| Crystal | Space group | Method | Predicted least direct gap [eV] |
|---|---|---|---|
| MgBe2Te3 | Cmc21 | ML-r2SCAN meta-GGA | 2.94 |